Estimated by a model fitted to DFT

[surrogate HSE06] 4H-SiC, complex of substitutional Ca on the C sublattice and the Si vacancy (remark: shallow levels aren't counted): transition level above valence band (-1/-2) = 2.39 eV
[ML-HSE06] monoclinic HfO2, 1NN complex of one Li atom in an interstitial position with substitutional W on the Hf site (remark: shallow levels aren't counted): transition level for +2/+1 relative to the VBM = 3.27 eV